Properties predicted by machine learning for real and hypothetical materials (not simulated directly):

Calculations on KTaO3/Ba0.5Sr0.5TiO3, pseudomorphic on LaScO3(001) with an ML model of a dielectric-dependent hybrid+SOC (remark: this method failed a lab check) yield a conduction band step from KTaO3 to Ba0.5Sr0.5TiO3 of -0.15 eV. Calculations on β-Al0.75In0.5Ga0.75O3/β-Lu2O3, pseudomorphic on β-Ga2O3(010) with an ML model of a dielectric-dependent hybrid+SOC (remark: this method failed a lab check) yield a conduction band step from β-Al0.75In0.5Ga0.75O3 to β-Lu2O3 of 1.88 eV. With an ML model of a dielectric-dependent hybrid+SOC, we obtain for LaSc0.75Y0.25O3/Ba0.5Pb0.5ZrO3, pseudomorphic on SrHfO3(001) (remark: this method failed a lab check) a conduction band step from LaSc0.75Y0.25O3 to Ba0.5Pb0.5ZrO3 of -1.65 eV. With an ML model of a dielectric-dependent hybrid+SOC, we obtain for YInO3/BaSn0.25Ti0.75O3 on LaAl0.75Ga0.25O3(001) (remark: this method failed a lab check) a conduction band step from YInO3 to BaSn0.25Ti0.75O3 of -1.67 eV. Calculations on β-In0.25Ga1.75O3/β-AlGaO3, pseudomorphic on β-Al0.5In0.25Ga1.25O3(001) with an ML model of a dielectric-dependent hybrid+SOC (remark: this method failed a lab check) yield a conduction band step from β-In0.25Ga1.75O3 to β-AlGaO3 of 1.02 eV. Calculations on Ba0.5Sr0.5HfO3/CaZrO3, pseudomorphic on BaZr0.25Ge0.75O3(001) with an ML model of a dielectric-dependent hybrid+SOC (remark: this method failed a lab check) yield a conduction band step from Ba0.5Sr0.5HfO3 to CaZrO3 of 0.24 eV. With an ML model of a dielectric-dependent hybrid+SOC, we obtain for SrHf0.75Ti0.25O3/BaZrO3, pseudomorphic on PbZrO3(001) (remark: this method failed a lab check) a conduction band step from SrHf0.75Ti0.25O3 to BaZrO3 of 0.44 eV. Calculations on β-Al1.5Ga0.5O3/β-Al0.75Ga1.25O3, pseudomorphic on β-Ga2O3(010) with an ML model of a dielectric-dependent hybrid+SOC (remark: this method failed a lab check) yield a conduction band step from β-Al1.5Ga0.5O3 to β-Al0.75Ga1.25O3 of -0.69 eV. With an ML model of a dielectric-dependent hybrid+SOC, we obtain for SrZrO3/NaSbO3, pseudomorphic on PbTiO3(001) (remark: this method failed a lab check) a conduction band step from SrZrO3 to NaSbO3 of -3.19 eV. Calculations on NaTaO3/SrSnO3, pseudomorphic on Ba0.5Ca0.5HfO3(001) with an ML model of a dielectric-dependent hybrid+SOC (remark: this method failed a lab check) yield a conduction band step from NaTaO3 to SrSnO3 of -0.29 eV. Calculations on β-Al0.75In0.25GaO3/β-Al0.5Ga1.5O3, pseudomorphic on β-In0.25Ga1.75O3(−201) with an ML model of a dielectric-dependent hybrid+SOC (remark: this method failed a lab check) yield a conduction band step from β-Al0.75In0.25GaO3 to β-Al0.5Ga1.5O3 of -0.23 eV. Calculations on BiAl0.25Sc0.75O3/CaSnO3, pseudomorphic on La0.5Y0.5ScO3(001) with an ML model of a dielectric-dependent hybrid+SOC (remark: this method failed a lab check) yield a conduction band step from BiAl0.25Sc0.75O3 to CaSnO3 of -0.14 eV. Calculations on β-AlGaO3/β-In0.5Ga1.5O3, pseudomorphic on β-Al1.25Ga0.75O3(−201) with an ML model of a dielectric-dependent hybrid+SOC (remark: this method failed a lab check) yield a conduction band step from β-AlGaO3 to β-In0.5Ga1.5O3 of -1.25 eV. With an ML model of a dielectric-dependent hybrid+SOC, we obtain for PbHf0.5Ge0.5O3/LaScO3 on LaInO3(001) (remark: this method failed a lab check) a conduction band step from PbHf0.5Ge0.5O3 to LaScO3 of 2.10 eV. With an ML model of a dielectric-dependent hybrid+SOC, we obtain for SrHfO3/CaHf0.75Ge0.25O3, pseudomorphic on BaTiO3(001) (remark: this method failed a lab check) a conduction band step from SrHfO3 to CaHf0.75Ge0.25O3 of 0.22 eV. Calculations on PbTiO3/Sr0.5Pb0.5TiO3, pseudomorphic on PbSnO3(001) with an ML model of a dielectric-dependent hybrid+SOC (remark: this method failed a lab check) yield a conduction band step from PbTiO3 to Sr0.5Pb0.5TiO3 of 0.09 eV. Calculations on KSbO3/Ba0.5Sr0.5TiO3 on KNbO3(001) with an ML model of a dielectric-dependent hybrid+SOC (remark: this method failed a lab check) yield a conduction band step from KSbO3 to Ba0.5Sr0.5TiO3 of 2.47 eV. Calculations on BaZrO3/Ba0.5Sr0.5HfO3 on BaHf0.25Ti0.75O3(001) with an ML model of a dielectric-dependent hybrid+SOC (remark: this method failed a lab check) yield a conduction band step from BaZrO3 to Ba0.5Sr0.5HfO3 of 0.73 eV. Calculations on KTa0.5Nb0.5O3/SrHfO3, pseudomorphic on GdScO3(001) with an ML model of a dielectric-dependent hybrid+SOC (remark: this method failed a lab check) yield a conduction band step from KTa0.5Nb0.5O3 to SrHfO3 of 2.76 eV. With an ML model of a dielectric-dependent hybrid+SOC, we obtain for β-Al0.25In0.5Ga1.25O3/β-Al0.75In0.25GaO3, pseudomorphic on β-Al1.25Ga0.75O3(001) (remark: this method failed a lab check) a conduction band step from β-Al0.25In0.5Ga1.25O3 to β-Al0.75In0.25GaO3 of 0.76 eV. With an ML model of a dielectric-dependent hybrid+SOC, we obtain for Ca0.5Pb0.5Zr0.75Sn0.25O3/SrZr0.75Ti0.25O3, pseudomorphic on Sr0.5Ca0.5ZrO3(001) (remark: this method failed a lab check) a conduction band step from Ca0.5Pb0.5Zr0.75Sn0.25O3 to SrZr0.75Ti0.25O3 of -0.86 eV. With an ML model of a dielectric-dependent hybrid+SOC, we obtain for β-Al0.25In0.25Ga1.5O3/β-In0.25Ga1.75O3, pseudomorphic on β-AlIn0.25Ga0.75O3(001) (remark: this method failed a lab check) a conduction band step from β-Al0.25In0.25Ga1.5O3 to β-In0.25Ga1.75O3 of -0.18 eV. Calculations on β-Al0.25Ga1.75O3/β-Al0.5In0.5GaO3, pseudomorphic on β-Al0.5Ga1.5O3(−201) with an ML model of a dielectric-dependent hybrid+SOC (remark: this method failed a lab check) yield a conduction band step from β-Al0.25Ga1.75O3 to β-Al0.5In0.5GaO3 of -0.14 eV. With an ML model of a dielectric-dependent hybrid+SOC, we obtain for PbZr0.25Ti0.75O3/AgTaO3, pseudomorphic on NaNbO3(001) (remark: this method failed a lab check) a conduction band step from PbZr0.25Ti0.75O3 to AgTaO3 of 0.37 eV.